# Neural-network predictions for possibly hypothetical materials

cubic gallium arsenide (110) with a cubic rubidium hydride (100) overlayer was studied in ML-r2SCAN+rVV10 with HSE06 band edges, where its valence band offset Ev(film) − Ev(substrate) equals 0.4 eV.
NaInMo2O8 (C2) was studied in ML-DD-r2SCANH with spin-orbit coupling, where its estimated band gap equals 5.3 eV.
the tin oxide SnO3 (P4/ncc, #130) was studied in ML-rev-vdW-DF2, where its formation enthalpy equals -1.0 eV/atom.
the barium palladium selenide BaPd2Se4 (P21/m, #11) was studied in ML-r2SCAN+rVV10, where its average electron effective mass equals 0.6 m_0.
Within ML-r2SCAN, a (2 0 1) slab of Ca-Mg-Sn compound CaMg4Sn2 (P42/mnm, #136) is found to have a surface energy σ of 0.7 J m-2.
A (1 2 1) slab of thallium silver gallium selenide TlAg16Ga15Se32 (I-4, #82) was studied in ML-r2SCAN, where its surface energy σ equals 0.4 J m-2.
Within ML-r2SCAN, a dilute Cu solute in W (Im-3m) is found to have a solution energy relative to the elemental solute of 1.6 eV.
the cesium bismuth chloride Cs3BiCl6 (C2/c, #15) was studied in ML-r2SCAN+rVV10, where its effective hole mass equals 6 m_0.
Within ML-r2SCAN, the Pt-Hf-Sn compound Pt2HfSn (Pmmm, #47) is found to have an estimated band gap of 0.0 eV.
Within ML-r2SCAN, Rb2LiPS4 (P-1, #2) is found to have a high-frequency dielectric constant ε∞ (r2SCAN) of 3.4.
Within ML-r2SCAN+rVV10 with HSE06 band edges, monoclinic ScAl3N4 (010) [wurtzite (11-20)] with an α-ThSiO4 (110) overlayer is found to have a valence band offset Ev(film) − Ev(substrate) of -2.1 eV.
amorphous Ni46Ge36Si18 oxide was studied in ML-r2SCAN+rVV10 (remark: a learned potential made the glass), where its tensile modulus equals 75 GPa.
Within ML-HSE06, Pr incorporated on the Al sublattice in AgAlO$_2$ (R$\bar{3}$m, No. 166) (remark: further charges may be stable; 4f levels left out) is found to have a (0/+1) level relative to the valence band maximum of 0.2 eV.
Within ML-r2SCAN+U, the magnesium zinc iron oxide Mg6ZnFe3O11 (P-42m, #111) is found to have a formation enthalpy of -2.4 eV/atom.
Within ML-HSE06, the point defect N_O in α-MgSO4 (remark: further charges may be stable) is found to have a (-1/0) level relative to the valence band maximum of 3.0 eV.
The (011) surface of FeNbO4 (Cmcm) was studied in an ML model of the study of adsorption in HSE06 (starting from r2SCAN+rVV10's structures), where its HSE06 adsorption energy of CO equals -0.3 eV.
Within ML-r2SCAN+rVV10, the calcium tin bismuth selenide Ca6Sn8Bi6Se29 (P-3m1, #164) is found to have a B0 of 36 GPa.
Within ML-r2SCAN with hybrid band edges, 4H-SiC with an a-BScO3 overlayer (remark: a learned potential made the glass; this method failed a lab check) is found to have a conduction band offset Ec(insulator) − Ec(semiconductor) of 1.6 eV.
KAl2TlAs4S10 (I212121, #24) (temperature: 300) was studied in ML-r2SCAN+rVV10, where its average LTC at 300 K excluding isotope scattering, from r2SCAN Boltzmann transport calculations equals 0.4 W m⁻¹ K⁻¹.
a niobium monosulfide contact to β-Ga2O3 (-201) was studied in ML-r2SCAN with HSE06 band edges (remark: this method failed a lab check), where its electron injection barrier equals 0.1 eV.
Within ML-r2SCAN, the manganese ruthenium silicide MnRu3Si4 (P1, #1) is found to have an estimated band gap of 0.0 eV.
the cesium rubidium thallium arsenide CsRbTlAs (Imm2, #44) was studied in ML-r2SCAN+rVV10, where its average electron effective mass equals 0.6 m_0.
Within ML-HSE06 + SOC, an AlGaP (Al fraction 0.8125)/AlGaP (Al fraction 0.375) heterostructure, strained to GaP (001) (remark: this method failed a lab check) is found to have a conduction band offset Ec(second layer) − Ec(first layer) of 0.3 eV.
BaAg2GeTeSe3 (P1, #1) was studied in ML-HSE06, where its estimated band gap equals 0.7 eV.